Estimates for ideal, clean interfaces

## I4/mmm NbPd3(112) on Pm-3m ThTe(111)
ML-r²SCAN+rVV10 results
ideal work of separation (W_sep): 2.95 J m-2

## I4/mmm SrGa4(103) on C2/m Ni3Sn4(001)
ML-r²SCAN+rVV10 results
ideal work of separation (W_sep): 1.56 J m-2

## Pm-3m BaZrO3(100) on P42/mnm SnO2(110)
ML-r²SCAN+rVV10 results
ideal work of separation (W_sep): 1.55 J m-2

## interface between Fe(110) and TiAl-terminated antiperovskite-structured Ti3AlC(111)
ML-r²SCAN+rVV10 results
remark: this method has passed no lab check, and failed one on pairs that react
separation work: 4.76 J m-2